Surrogate-model predictions

{"formula": "alpha-Al₂O₃", "sg": "R3̄c", "case": "Oᵢ–Mn(Al) pair", "xc": "ML-HSE", "remark": "shallow levels aren't counted", "transition level above valence band (-1/-2) [eV]": 4.52}
{"formula": "zircon-type HfSiO₄", "case": "Niᵢ–V(Si) pair", "xc": "ML-HSE", "remark": "shallow levels aren't counted", "transition level above valence band (-2/-3) [eV]": 3.64}
{"formula": "4H-SiC", "sg": "P6₃mc", "case": "Si(C)–Mg(Si) pair", "xc": "ML-HSE", "remark": "shallow levels aren't counted", "transition level above valence band (+3/+2) [eV]": 0.17}
{"formula": "HfZrO₄", "sg": "Pc", "case": "V(Hf)–Be(Zr) pair, modeled as an ordered alloy", "xc": "estimated HSE", "remark": "shallow levels aren't counted", "transition level above valence band (-3/-4) [eV]": 2.09}
{"formula": "hexagonal GaN", "case": "Coᵢ–O(N) pair", "xc": "ML-estimated HSE", "remark": "shallow levels aren't counted", "transition level above valence band (+3/+2) [eV]": 0.66}
{"formula": "2H-MoS2", "sg": "P63/mmc", "case": "vacancy of S next to interstitial Mn", "xc": "ML-predicted HSE", "remark": "shallow levels aren't counted", "transition level above valence band (+1/0) [eV]": 0.71}
{"formula": "rutile GeO₂", "case": "Zn(Ge)–Be(Ge) pair", "xc": "estimated HSE", "remark": "shallow levels aren't counted", "transition level above valence band (-1/-2) [eV]": 1.34}
{"formula": "cuprite (Cu₂O)", "case": "Sc(Cu)–N(O) pair", "xc": "ML-HSE", "remark": "shallow levels aren't counted", "transition level above valence band (+1/0) [eV]": 1.74}